# Values estimated by a neural network for known or invented materials (not simulated directly)

We ran ML-r²SCAN on Sr2InAlO5 [Pbcm] (at 300 K) and found that its phonon thermal conductivity of the isotopically pure crystal is 3.09 W/(m·K).
When ZnAlPS [R3m] is calculated with ML-r²SCAN, the average LTC at room temperature excluding isotope scattering, from r2SCAN Boltzmann transport calculations is 24.8 W/(m·K).
When Tl3AsTe3 [C2/c] (temperature: 300) is calculated with ML-r²SCAN+rVV10, the average LTC at room temperature excluding isotope scattering, from r2SCAN Boltzmann transport calculations is 0.294 W/(m·K).
We ran ML-r²SCAN+rVV10 on LiBaHgAs [F-43m] (temperature: 300) and found that its average LTC at room temperature excluding isotope scattering, from r2SCAN Boltzmann transport calculations is 0.84 W/(m·K).
When GeNO4 [P-1] (at 300 K) is calculated with ML-r²SCAN+rVV10, the phonon thermal conductivity of the isotopically pure crystal is 2.35 W/(m·K).
When Mn2MgO4 [I4_1/amd] is calculated with ML-r²SCAN, the average LTC at room temperature excluding isotope scattering, from r2SCAN Boltzmann transport calculations is 19.7 W/(m·K).
We ran ML-r²SCAN on lanthanum tantalate [C2/c] (at 300 K) and found that its phonon thermal conductivity of the isotopically pure crystal is 3.5 W/(m·K).
When LaAg3Fe4O12 [Im-3] (at 300 K) is calculated with ML-r²SCAN+U, the phonon thermal conductivity of the isotopically pure crystal is 10.6 W/(m·K).
We ran ML-r²SCAN+U+rVV10 on MnCr2O8 [P-3] (at 300 K) and found that its phonon thermal conductivity of the isotopically pure crystal is 5.5 W/(m·K).
When Ba3Cd3B14Br2O26 [P2_1] (at 300 K) is calculated with ML-r²SCAN, the phonon thermal conductivity of the isotopically pure crystal is 1.73 W/(m·K).
We ran ML-r²SCAN on La2AlN3 [C2/c] (at 300 K) and found that its phonon thermal conductivity of the isotopically pure crystal is 3.3 W/(m·K).
When beryllium silicate [I-42m] (temperature: 300) is calculated with ML-r²SCAN+rVV10, the average LTC at room temperature excluding isotope scattering, from r2SCAN Boltzmann transport calculations is 98 W/(m·K).